## NiCoF4 (P21/c)
ML-DFT-HSE06 results
estimated bandgap energy: 4.95 eV

## Ba₂GaIr₃O₁₂ (#8)
ML-DFT-HSE06 results
estimated bandgap energy: 0.55 eV

## Na2ZnPH (P21/m)
ML-DFT-HSE06 results
estimated bandgap energy: 2.44 eV

## Mn₃Co₂Te (#148)
ML-DFT-HSE06 results
estimated bandgap energy: 0.00 eV

## TiFe4Pt3Cl24 (C2/m)
ML-DFT-HSE06 results
estimated bandgap energy: 1.90 eV

## Fe4Ag2Rh5Au5 (Pbam)
ML-DFT-HSE06 results
estimated bandgap energy: 0.00 eV

## PbCdBr4 (P2/c)
ML-DFT-HSE06 results
estimated bandgap energy: 3.74 eV

## BiSbTe3 (Pnma)
ML-HSE06+D3 results
estimated bandgap energy: 0.83 eV

## AlB₄O₆N (#216)
ML-DFT-HSE06 results
estimated bandgap energy: 7.62 eV

## C₈ThZr₆TcO₂₄ (#146)
ML-DFT-HSE06 results
estimated bandgap energy: 2.57 eV

## MgBe₃Te₄ (#115)
ML-DFT-HSE06 results
estimated bandgap energy: 2.65 eV

## Li₂Ga₂W₃TeO₁₆ (#2)
ML-DFT-HSE06 results
estimated bandgap energy: 4.28 eV

## Zr₃Al₂As₄ (#12)
ML-DFT-HSE06 results
estimated bandgap energy: 0.00 eV

## BaNaPtH₅ (#94)
ML-DFT-HSE06 results
estimated bandgap energy: 3.27 eV

## Gd₁₂Nb₃AsO₂₈ (#12)
ML-DFT-HSE06 results
estimated bandgap energy: 4.34 eV

## LaTa3W2MoSe12 (P3)
ML-DFT-HSE06 results
estimated bandgap energy: 1.15 eV

## TlPb₆BiMgSi₆O₂₁ (#148)
ML-DFT-HSE06 results
estimated bandgap energy: 3.97 eV

## KAg₂VS₄ (#40)
ML-DD-RSH-CAM with spin-orbit coupling results
estimated bandgap energy: 2.53 eV

## Ra₅Nb₂O₉ (#139)
ML-DFT-HSE06 results
estimated bandgap energy: 0.00 eV

## NaZn₂AlTe₄ (#121)
ML-DD-r2SCANH with spin-orbit coupling results
estimated bandgap energy: 2.43 eV

## Y₂RhAgN (#191)
ML-DFT-HSE06 results
estimated bandgap energy: 0.00 eV

## Ga₂SeCu (#187)
ML-DFT-HSE06 results
estimated bandgap energy: 0.00 eV

## Cs₂CdGe₂Se₆ (#9)
ML-DFT-HSE06 results
estimated bandgap energy: 2.62 eV

## Ba₂SrCdS₄O₁₆ (#12)
ML-DFT-HSE06 results
estimated bandgap energy: 6.65 eV

## ScInO (#166)
ML-DFT-HSE06 results
estimated bandgap energy: 0.00 eV

## MgCdSi2P4 (I-4)
ML-DFT-HSE06 results
estimated bandgap energy: 2.10 eV

## CuNdSeS (#9)
ML-HSE06 with spin-orbit coupling results
remark: 4f levels left out
estimated bandgap energy: 1.78 eV

## V₃AgW₃O₁₇ (#14)
ML-DFT-HSE06 results
estimated bandgap energy: 2.24 eV

## NaSr₂CuIr₂Ta₂O₁₂ (#86)
ML-DFT-HSE06 results
estimated bandgap energy: 0.56 eV

## Na₁₄AlCuAs₂S₁₄ (#198)
ML-DFT-HSE06 results
estimated bandgap energy: 2.80 eV

## AgNb₄O₉(VO₄) (#5)
ML-DFT-HSE06 results
estimated bandgap energy: 2.77 eV

## CsNb₄Cl₁₁ (#51)
ML-DFT-HSE06 results
estimated bandgap energy: 1.10 eV